Learned estimates of DFT results for real and hypothetical materials (not first-principles results):

ML-r2SCAN+rVV10 run on RbPb2I5 [No. 14] finished: density-of-states mass of conduction electrons = 1.23 m_0
ML-r2SCAN+U+rVV10 run on MgTi2Br6 [C2/m] finished: density-of-states mass of conduction electrons = 6.5 m_0
ML-r2SCAN+U run on Pb5Hf5O14 [No. 1] finished: density-of-states mass of conduction electrons = 0.83 m_0
ML-r2SCAN+U run on MnFe3Ta8O24 [No. 1] finished: density-of-states mass of conduction electrons = 4.9 m_0
ML-r2SCAN run on Ce2Tl2SnS6 [C2] finished: density-of-states mass of conduction electrons = 7.8 m_0
ML-r2SCAN+rVV10 run on Fr2TlPrCl6 [Cm] finished: density-of-states mass of conduction electrons = 2.50 m_0
ML-r2SCAN+rVV10 run on K3U2NpS9 [No. 164] finished: density-of-states mass of conduction electrons = 9.1 m_0
ML-r2SCAN+U run on Sr4CoRe2O12 [No. 166] finished: density-of-states mass of conduction electrons = 2.8 m_0
ML-r2SCAN run on SrMgPdH4 [No. 198] finished: density-of-states mass of conduction electrons = 4.1 m_0
ML-r2SCAN run on AlP3O9 (aluminium metaphosphate) [No. 9] finished: density-of-states mass of conduction electrons = 0.54 m_0
ML-r2SCAN run on Zn3Se2S [No. 15] finished: density-of-states mass of conduction electrons = 0.167 m_0
ML-r2SCAN+rVV10 run on Tl12H14N2O3S [No. 2] finished: density-of-states mass of conduction electrons = 0.92 m_0